Estimates for ideal, clean interfaces

| compound | functional | remark | work of interfacial separation [J m-2] |
|---|---|---|---|
| film of FeNi(001) on CaMgC2O6(10-14) | estimated r2SCAN+rVV10 | this method failed a lab check: work of separation | 0.7 |
| Pm-3m ZrRu(110) on P-3m1 PtSe2(0001) | estimated r2SCAN+rVV10 | - | 2.2 |
| P63/mmc Zn(0001) on Fm-3m LaBi(100) | estimated r2SCAN+rVV10 | - | 1.1 |
| film of Sr(0001) on GaSe(0001) [P63/mmc] | estimated r2SCAN+rVV10 | this method failed a lab check: work of separation | 0.8 |
| film of Ta2Si(112) on YNi2(111) | estimated r2SCAN+rVV10 | - | 4.4 |
| Im-3m W(110) on Pm-3n Nb3Pt(110) | estimated r2SCAN+rVV10 | - | 5.1 |
| Pnma YAlO3(110) on P312 SrGeTeO6(11-20) | estimated r2SCAN+rVV10 | - | 2.7 |
| film of HoMg(100) on ZnCN2(110) | estimated r2SCAN+rVV10 | this method failed a lab check: work of separation | 1.9 |
| P42/mnm MoO2(101) on P63mc MoN(11-20) | estimated r2SCAN+rVV10 | - | 3.7 |
| film of Mo(110) on KNdS2(10-14) | estimated r2SCAN+rVV10 | this method failed a lab check: work of separation | 1.4 |
| film of hexagonal MoTe2(0001) on FeSe2(101) | estimated r2SCAN+rVV10 | - | 0.4 |
| film of CaMg2N2(0001) on Mg3Nb6O11(0001) | estimated r2SCAN+rVV10 | - | 1.4 |